# ML estimates for real and hypothetical materials

Compound, Symmetry, Theory, Remark, Result
MnCo8Cu3Sn4C2, Cmm2, ML-r2SCAN, -, electrical resistivity at 300 K 47 micro-ohm cm
amorphous 40La2O3–37Al2O3–23Y2O3 (mol%), -, ML-r²SCAN+rVV10, a learned potential made the glass, dens. 5.1 g/cm3
Ti3IrAl2N, Fd-3m, ML-PBEsol, -, electrical resistivity at 300 K 110 micro-ohm cm
"I4/mmm Ba2ZnN2(101) on F-43m ZnSe(111)B, fit 2", -, ML-r²SCAN+rVV10, this method failed a lab check, work of interfacial separation 1.5 J m⁻²